# Properties predicted by machine learning for known or invented materials (not first-principles results)

ML-r²SCAN+rVV10 with HSE06 band edges run on Ca2ZnN2(001) on a DyCl3(001) substrate, fit 2 (remark: 4f levels left out) finished: conduction offset (film less substrate) = 1.13 eV
ML-r²SCAN+U run on MnSrO2 in Pmmn, at 300 kelvin finished: frequency below which heat is carried (50%) = 64.6 cm-1
ML-r²SCAN+rVV10 run on Pm-3m ScPt(111) on Fm-3m Fe3Si(100) finished: contact potential = -0.14 eV
ML-r2SCAN run on Th2Dy in P-3m1 finished: lowest plasmon = 12.7 eV
ML-r²SCAN+rVV10 run on CuPd(110) on CaTiO3(100) (orthorhombic perovskite structure) (remark: this method failed a lab check) finished: work of adhesion (at most twice the metal's surface energy) = 1.05 J/m²
ML-r²SCAN+U+rVV10 run on NaUI6 in C2 finished: Debye temperature of the mean phonon frequency = 156 K
ML-r2SCAN run on SrCu2Se2 in Fddd finished: hole mass (along c) = 1.23 m_e
ML-r2SCAN run on tarapacaite (CrK2O4) finished: highest longitudinal phonon frequency at gamma = 986 cm-1
ML-r2SCAN run on PdB2 in Pmmn finished: isochoric specific heat at 298 K = 0.401 J/(g K)
ML-r2SCAN run on CuSr2F6 in Cmce finished: gap slope with pressure = -4 meV/GPa
ML-r²SCAN+rVV10 run on Se2SnS in Cm finished: mean interband ε2 from 800 to 2500 nm = 4.9
ML-r2SCAN run on Pd2Ir5GeB2 in P4/mbm finished: interband ε2 (1.5 eV) = 25.6
ML-r2SCAN run on Zn3CuLa2 in P63/mmc finished: interband ε2 (0.5 eV) = 90
ML-r2SCAN run on CrAg3O4F in P-43m finished: largest thickness coupling k2 = 8.04 %
ML-r²SCAN+U and HSE06 run on ZnNi2MoO6 in R3 finished: largest harvesting figure = 26.44 GPa
ML-r²SCAN+rVV10 run on TiLi2K2Se4 in I-42m finished: hole mass (in the ab plane) = 1.41 m_e